Estimated by a model fitted to DFT

Q: What does estimated r2SCAN+rVV10 give for Amm2 BaTiO3(100) on Pnnm InS(100)?
A: The work of separation is 0.64 J/m^2.

Q: What does estimated r2SCAN+rVV10 give for Y3TaO7(010) covered by Sr3SiO(010)?
A: The work of separation is 1.3 J/m^2.

Task: estimate the estimated r2SCAN+rVV10 result for Fm-3m Pt(111) on P-62m Pd2Si(0001).
Answer: work of separation 3.7 J/m^2

Task: estimate the estimated r2SCAN+rVV10 result for YAg(100) covered by Ta2C(01-11).
Answer: work of separation 2.86 J/m^2

Q: What does estimated r2SCAN+rVV10 give for Fm-3m Ni(111) on P-3m1 Ta2C(0001)?
A: The work of separation is 5.53 J/m^2.

Task: estimate the estimated r2SCAN+rVV10 result for F-43m InSb(111)A on Fm-3m Li2Te(111).
Answer: work of separation 0.55 J/m^2

Q: What does estimated r2SCAN+rVV10 give for TiTc(100) covered by hexagonal Co(10-10)?
A: The work of separation is 4.24 J/m^2.

Task: estimate the estimated r2SCAN+rVV10 result for Im-3m Na(111) on P63/mmc Mg(0001).
Answer: work of separation 0.69 J/m^2

Task: estimate the estimated r2SCAN+rVV10 result for Mo(110) covered by Ni3N(10-11).
Answer: work of separation 4.81 J/m^2

Q: What does estimated r2SCAN+rVV10 give for I4/mmm Ca4Bi2O(001) on Fm-3m Rb2S(111)?
A: The work of separation is 0.42 J/m^2.

Q: What does estimated r2SCAN+rVV10 give for BaSiO3(001) covered by Gd2BiO2(103) (remark: this method failed a lab check: work of separation)?
A: The work of separation is 1.1 J/m^2.

Q: What does estimated r2SCAN+rVV10 give for NbSe3(001) covered by CuS2(110)?
A: The work of separation is 0.45 J/m^2.

Task: estimate the estimated r2SCAN+rVV10 result for monoclinic HfO2(10-1) covered by TiH2(101) (remark: this method failed a lab check: work of separation).
Answer: work of separation 1.35 J/m^2

Task: estimate the estimated r2SCAN+rVV10 result for AlInN2(100) [wurtzite (11-20)] covered by TiAl(001) (remark: this method failed a lab check: work of separation).
Answer: work of separation 3.67 J/m^2

Q: What does estimated r2SCAN+rVV10 give for CoPt(001) covered by NdZn(110)?
A: The work of separation is 3.81 J/m^2.

Q: What does estimated r2SCAN+rVV10 give for the Mg(0001)/Sn-terminated Zr2SnC(0001) (211 MAX structure) interface (remark: this method has passed no lab check, and failed one on pairs that react)?
A: The work of separation is 1.77 J/m^2.

Task: estimate the estimated r2SCAN+rVV10 result for Pnma YF3(010) on P6222 CrSi2(10-10).
Answer: work of separation 0.88 J/m^2

Q: What does estimated r2SCAN+rVV10 give for CuScO2(10-10) covered by NiSi(111) (remark: this method failed a lab check: work of separation)?
A: The work of separation is 1.44 J/m^2.

Q: What does estimated r2SCAN+rVV10 give for Zr3GeO8(001) covered by Na(110) (remark: this method failed a lab check: work of separation)?
A: The work of separation is 1.64 J/m^2.

Task: estimate the estimated r2SCAN+rVV10 result for CuGaSe2(103) covered by Ti(0001) (remark: this method failed a lab check: work of separation).
Answer: work of separation 2.94 J/m^2

Task: estimate the estimated r2SCAN+rVV10 result for CoAl(110) on RuO2(100) (rutile structure) (remark: this method has passed no lab check, and failed one on pairs that react).
Answer: work of separation 3.17 J/m^2

Q: What does estimated r2SCAN+rVV10 give for Ho(0001) covered by NiMnSb(111)?
A: The work of separation is 2.85 J/m^2.

Task: estimate the estimated r2SCAN+rVV10 result for LaRu2(110) covered by Co2MnSi(110).
Answer: work of separation 3.78 J/m^2

Task: estimate the estimated r2SCAN+rVV10 result for TlInSe2(110) covered by PrPt2(110) (remark: this method failed a lab check: work of separation).
Answer: work of separation 1.58 J/m^2